Estimated by a model fitted to DFT

Q: What does ML-predicted r²SCAN+rVV10 give for the SrIn2O4(001) [Pnma]/CdCl2(0001) [R-3m] interface?
A: The work of separation is 0.4 J/m².

Task: estimate the ML-predicted r²SCAN+rVV10 result for the Sr(10-10) [P6_3/mmc]/VB2(10-12) [P6/mmm] interface.
Answer: work of separation 2.35 J/m²